Approximate values: calculated results with some random noise added.

Approximate r²SCAN puts the energy relative to the main interface site (in place of Si, in the interior of Si0.75Ge0.25) for Pb in place of Ge or Si at the interface of Si0.75Ge0.25 on Si(001) (1.69×10¹⁴ per cm²) (remark: the alloy is an ordered stand-in) at -0.01 eV.
Turning to Zr(i) migration in hafnium dioxide (Pca21, polar orthorhombic, 2+ charge state, unpaired electrons: 2) (remark: The search reached its limit of time before it had tried every likely hop, so a lower path is likelier than usual; r2SCAN's barrier changed by +0.51 eV from the smaller supercell to the larger, so it may not be converged in the cell's size; If the spin changes on the way, to 0 unpaired electrons, the barrier in r2SCAN could be as low as 2.00 eV; If the spin changes on the way, to 0 unpaired electrons, the barrier in HSE06 could be as low as 2.05 eV), the approximate r²SCAN migration barrier (within the (0 1 0) plane) amounts to about 3.16 eV.
This section concerns a substitutional Al impurity (Ga or In site) at the In0.5Ga0.5As/InP(001) interface (1.43 × 10¹⁴ atoms per square centimeter), whose partition energy (inside In0.5Ga0.5As less inside InP) in approximate r²SCAN is about 0.07 eV.
We consider β-Al1.25In0.25Ga0.5O3/β-Al1.5In0.5O3 on β-Ga2O3(−201), for which the approximate dielectric-dependent hybrid+SOC electron barrier from the first layer into the second is 0.34 eV.
Estimated metastable transition level below conduction band (0/-1) for the beryllium–vacancy complex (Be(Ga)–V(Sb)) in zinc-blende gallium(III) antimonide (approximate HSE): 0.5 eV.
According to approximate r2SCAN (VASP, unrelaxed), the shift of the electron barrier for the B-for-Si substitution at plane 3, site 1 (4-fold coordinated by Si) in wide sample 1 of the a-Ti0.50Si0.50-on-Si contact equals 0.18 eV.
Approximate HSE migration barrier (in all three dimensions) for vacancy-assisted diffusion of substitutional sulfur on silicon sites in carborundum (F-43m, 3C, neutral charge state, unpaired electrons: 2): about 4.62 eV.
Here the lowest energy found relative to the nearest pair (charge +2, 4.4 Å apart) for F on O's site next to Ge on Ga's site in β-Ga2O3 (C2/m) is given by approximate r²SCAN as -0.18 eV.
